Machine-learning estimates, not calculations

With estimated r2SCAN+rVV10, we obtain for cubic ScS (100)/cubic MgO (100) (remark: this method failed a lab check: work of separation) a work of separation (WoS) of 0.4 J/m2.
With estimated r2SCAN+rVV10, we obtain for P-3m1 CaMg2Bi2(10-11) on Fm-3m K2Se(110) a work of separation (WoS) of 0.63 J/m2.
Calculations on hexagonal Hf (10$\bar{1}$1)/rhombohedral KLaO$_2$ (0001) with estimated r2SCAN+rVV10 (remark: this method failed a lab check: work of separation) yield a work of separation (WoS) of 0.35 J/m2.
With estimated r2SCAN+rVV10, we obtain for cubic Na (100)/hexagonal BaAgP (10$\bar{1}$0) (remark: this method failed a lab check: work of separation) a work of separation (WoS) of 0.64 J/m2.
With estimated r2SCAN+rVV10, we obtain for orthorhombic ZrPtGe (100)/tetragonal ZrAl$_3$ (001) a work of separation (WoS) of 3.58 J/m2.
With estimated r2SCAN+rVV10, we obtain for Ce (111) deposited on ε-TaN-structured TaN (10$\bar{1}$1) (remark: this method has passed no lab check, and failed one on pairs that react) an interfacial cleavage energy of 3.51 J/m2.
Calculations on cubic Nb$_3$Al$_2$C (100)/rhombohedral LiPb (10$\bar{1}$1) with estimated r2SCAN+rVV10 yield a work of separation (WoS) of 2.25 J/m2.
With estimated r2SCAN+rVV10, we obtain for hexagonal Li$_3$N (10$\bar{1}$0)/cubic LaN (100) a work of separation (WoS) of 1.34 J/m2.
Calculations on Mo (110) deposited on YTaO$_4$ (010) with estimated r2SCAN+rVV10 (remark: this method failed a lab check: a work of adhesion's change between two substrates) yield an interfacial cleavage energy of 1.44 J/m2.
Calculations on tetragonal In (110)/tetragonal OsAl$_2$ (001) with estimated r2SCAN+rVV10 (remark: this method failed a lab check: work of separation) yield a work of separation (WoS) of 1.59 J/m2.
With estimated r2SCAN+rVV10, we obtain for C2/m Ni3Sn4(001) on R-3m KPrO2(0001) (remark: this method failed a lab check: work of separation) a work of separation (WoS) of 0.45 J/m2.
With estimated r2SCAN+rVV10, we obtain for cubic AcH$_2$ (111)/cubic PbS (100) (remark: this method failed a lab check: work of separation) a work of separation (WoS) of 1.33 J/m2.
Calculations on hexagonal Ti$_3$SiC$_2$ (0001)/tetragonal TaRu (101) with estimated r2SCAN+rVV10 yield a work of separation (WoS) of 4.43 J/m2.
Calculations on orthorhombic TiB (101)/cubic Nb$_3$Pt (110) with estimated r2SCAN+rVV10 yield a work of separation (WoS) of 5.36 J/m2.
Calculations on Mg (0001) deposited on Sr$_2$TiO$_4$ (001) with estimated r2SCAN+rVV10 (remark: this method failed a lab check: a work of adhesion's change between two substrates) yield an interfacial cleavage energy of 0.78 J/m2.
With estimated r2SCAN+rVV10, we obtain for Pm-3n V3Sb(110) on P6222 NbGe2(10-10) a work of separation (WoS) of 5.14 J/m2.
With estimated r2SCAN+rVV10, we obtain for Pm-3m BaSnO3(110) on R-3m B6P(01-12) a work of separation (WoS) of 2.88 J/m2.
With estimated r2SCAN+rVV10, we obtain for Im-3m Mo(111) on Pm-3m PrB6(111) a work of separation (WoS) of 3.13 J/m2.
With estimated r2SCAN+rVV10, we obtain for Pnnm CrB4(101) on I4/mcm Mo2B(001) a work of separation (WoS) of 4.82 J/m2.
Calculations on cubic HfRu (110)/trigonal PtSe$_2$ (0001) with estimated r2SCAN+rVV10 yield a work of separation (WoS) of 2.12 J/m2.
Calculations on Cmmm Nb5B6(010) on P4mm PbTiO3(100) with estimated r2SCAN+rVV10 (remark: this method failed a lab check: work of separation) yield a work of separation (WoS) of 2.94 J/m2.
With estimated r2SCAN+rVV10, we obtain for Fd-3m ZrW2(110) on P4/mmm TiAl(110) a work of separation (WoS) of 4.03 J/m2.
Calculations on cubic ScSe (100)/cubic PdAs$_2$ (100) with estimated r2SCAN+rVV10 yield a work of separation (WoS) of 1.77 J/m2.
Calculations on hexagonal WC (10$\bar{1}$1)/cubic BaF$_2$ (111) with estimated r2SCAN+rVV10 (remark: this method failed a lab check: work of separation) yield a work of separation (WoS) of 1.07 J/m2.
Calculations on tetragonal Mo$_2$N (101)/cubic YH$_2$ (110) with estimated r2SCAN+rVV10 yield a work of separation (WoS) of 2.64 J/m2.
Calculations on cubic Ni (111)/trigonal AlPO$_4$ (0001) with estimated r2SCAN+rVV10 (remark: this method failed a lab check: work of separation) yield a work of separation (WoS) of 1.63 J/m2.
With estimated r2SCAN+rVV10, we obtain for hexagonal NiSb (10$\bar{1}$1)/monoclinic BiS$_2$ (10$\bar{1}$) (remark: this method failed a lab check: work of separation) a work of separation (WoS) of 1.56 J/m2.
Calculations on orthorhombic Na$_2$PtO$_2$ (010)/trigonal SnS$_2$ (0001) with estimated r2SCAN+rVV10 yield a work of separation (WoS) of 0.65 J/m2.
Calculations on Pm-3m TiTc(110) on R-3m NaScO2(0001) with estimated r2SCAN+rVV10 (remark: this method failed a lab check: work of separation) yield a work of separation (WoS) of 0.46 J/m2.
Calculations on rhombohedral La$_4$Ti$_3$O$_{12}$ (10$\bar{1}$4)/tetragonal BiOBr (001) with estimated r2SCAN+rVV10 yield a work of separation (WoS) of 0.33 J/m2.
With estimated r2SCAN+rVV10, we obtain for tetragonal YSi$_2$ (001)/rhombohedral Sr$_3$P$_2$O$_8$ (0001) (remark: this method failed a lab check: work of separation) a work of separation (WoS) of 0.43 J/m2.
With estimated r2SCAN+rVV10, we obtain for tetragonal TiSb$_2$ (101)/trigonal MgBr$_2$ (0001) (remark: this method failed a lab check: work of separation) a work of separation (WoS) of 0.23 J/m2.